Fddd TiGe2(111) on I4/mmm ZrH2(112)
functional: ML-r²SCAN+rVV10
remark: this method failed a lab check
ideal work of separation: 2.04 J m-2

tetragonal YSi2(001) on top of wurtz-kesterite Ag2ZnSiS4(010)
functional: ML-r²SCAN+rVV10
remark: this method failed a lab check
ideal work of separation: 0.69 J m-2

Co(0001)–PtSe2 monolayer interface
functional: ML-r²SCAN+rVV10 with HSE06 band edges
remark: this method failed a lab check
Ec − EF at the interface: 1.05 eV

LiNiP3O9 in R3
functional: ML-r²SCAN+U
ΔHf: -2.32 eV per atom

cubic NdSe(100)/monoclinic BaBiO3(10-1)
functional: ML-r²SCAN+rVV10 with HSE06 band edges
remark: this method failed a lab check; 4f levels left out
Ec − EF at the interface: -0.34 eV

Cd5(AsO4)3F in P-1, (100) surface plane, from the bulk band edges
functional: ML-DFT (r2SCAN)
ionization potential (IP): 7.41 eV

Sr5Cr5O14 in R-3m
functional: ML-r²SCAN+rVV10
B0: 139 GPa

CoF3B4 in Pm
functional: ML-DFT (r2SCAN)
ΔHf: -1.19 eV per atom

KCeTiO4 in P213
functional: ML-r²SCAN+U
electron band mass: 4.0 m₀

a-AlNbO4/GaSb heterojunction
functional: ML-r²SCAN with hybrid band edges
remark: a learned potential made the glass; this method failed a lab check
conduction-band offset ΔEc (insulator relative to the semiconductor): 1.22 eV

Hf2In4Tc7Ni15 in P3
functional: ML-DFT (r2SCAN)
ωp: 2.00 eV

Bi in P63/mmc, (10-11) surface
functional: ML-DFT (r2SCAN)
vacuum work function: 4.14 eV

Ir3Ge2Te in P21/c
functional: ML-DFT (r2SCAN)
B0: 171 GPa

amorphous Ga8Ge32Si5Se55 (at.%)
functional: ML-hybrid DFT (HSE06)
remark: a learned potential made the glass
predicted Eg (without band tails): 2.11 eV

amorphous Ga10Ge21Te32S37 (at.%)
functional: ML-r²SCAN+D3
remark: a learned potential made the glass
energy of formation per atom: -0.22 eV per atom

K4ScPu3O8 in R-3m, at 300 kelvin
functional: ML-DFT (r2SCAN)
isotopically pure lattice thermal conductivity: 4.1 W m-1 K-1